Calculated results with some random noise added

Calculations on an interstitial H atom neighboring a substitutional Zr impurity at the Hf site in HfO2 (Pca21) with approximate HSE06 yield a trap level Et − Ev (+1/−1) of 4.24 eV.
With approximate HSE06, we obtain for N on C's site next to Ti on Si's site in 4H-SiC (P63mc) a complex binding energy (positive if bound) for neutral pair from neutral constituents of 1.1 eV.
With approximate HSE06, we obtain for an interstitial F atom neighboring a Ga-site vacancy in wurtzite GaN (P63mc) (remark: v_Ga–F_i(0) can rearrange into a lower defect; v_Ga–F_i can rearrange into a lower defect) a trap depth Ec − Et (0/−1) of 1.72 eV.
With approximate HSE06, we obtain for an interstitial H atom neighboring a Hf-site vacancy in hafnon (HfSiO4) (remark: the host may rearrange around v_Hf–H_i(+2); the host may rearrange around v_Hf–H_i(+1)) a trap level Et − Ev (+2/+1) of 0.28 eV.